{"compound": "glassy Si₀.₆₅Zn₀.₂₆Bi₀.₀₉O₁.₆₉₅", "method": "ML-r²SCAN+rVV10", "remark": "a learned potential made the glass", "mass density [g/cm³]": 3.46}
{"compound": "PdCu₂", "space_group": "Fmmm, orthorhombic", "method": "ML-r2SCAN", "ΔE_f [eV atom⁻¹]": -0.09}
{"compound": "Sr₆Si₂O", "space_group": "P2₁/c, monoclinic", "method": "ML-r2SCAN", "hole effective mass m_h* [mₑ]": 2.43}
{"compound": "ullmannite-type IrBiTe", "method": "ML-r2SCAN", "directionally averaged lattice thermal conductivity κ_l at 300 K for a monoisotopic composition (Peierls–Boltzmann equation, r2SCAN) [W/m·K]": 12.5}